Machine-learning estimates, not calculations

C2/m AlNbO4(20-1) on Fm-3m MgS(100) was studied in estimated r²SCAN+rVV10, where its work of separation equals 0.6 J m-2.
I-43d Cu₁₅Si₄(110) grown on R-3m Bi(01-12) was studied in estimated r²SCAN+rVV10, where its work of separation equals 1.6 J m-2.
R-3m RbHoO₂(10-11) grown on R-3m RbDyO₂(10-11) was studied in estimated r²SCAN+rVV10, where its work of separation equals 1.7 J m-2.
Within estimated r²SCAN+rVV10, P-62m CaAgAs(10-10) grown on R-3m Bi₂Te₂Se(0001) is found to have a work of separation of 0.7 J m-2.
I4/mmm Sr4P2O(001) on Fm-3m PbTe(100) was studied in estimated r²SCAN+rVV10, where its work of separation equals 0.9 J m-2.
Within estimated r²SCAN+rVV10, Cmcm SrSn(010) grown on P6₃mc Ru₇B₃(10-10) is found to have a work of separation of 2.4 J m-2.
P4₂/mnm Ti₂N(111) grown on P6₃/mmc Hf₃Al₃C₅(0001) was studied in estimated r²SCAN+rVV10, where its work of separation equals 3.1 J m-2.
P6₃/mmc Ti₃Al(0001) grown on P-6m2 TaN(11-20) was studied in estimated r²SCAN+rVV10, where its work of separation equals 4.7 J m-2.
P6/mmm LaGa₂(0001) grown on P4/mmm FePt(101) was studied in estimated r²SCAN+rVV10, where its work of separation equals 3 J m-2.
F-43m InP(110) grown on Fd-3m C(110) was studied in estimated r²SCAN+rVV10, where its work of separation equals 1.9 J m-2.
R-3 TiNb3O6(10-11) on Cmcm AgCuS(010) was studied in estimated r²SCAN+rVV10, where its work of separation equals 0.6 J m-2.
P-31c Ti₃O(0001) grown on R-3m B₆O(10-11) was studied in estimated r²SCAN+rVV10 (remark: this method failed a lab check: work of separation), where its work of separation equals 5.5 J m-2.
Within estimated r²SCAN+rVV10, Immm LiC(101) grown on P-31m CdAs₂O₆(10-11) is found to have a work of separation of 0.7 J m-2.
Imma BaAg₂(011) grown on Im-3m Li(110) was studied in estimated r²SCAN+rVV10, where its work of separation equals 1 J m-2.
Within estimated r²SCAN+rVV10, P6/mmm NbAu2(10-10) on Fd-3m YIr2(110) is found to have a work of separation of 4.9 J m-2.
I4/mcm Ta₂Ni(110) grown on Im-3m V(111) was studied in estimated r²SCAN+rVV10, where its work of separation equals 5.3 J m-2.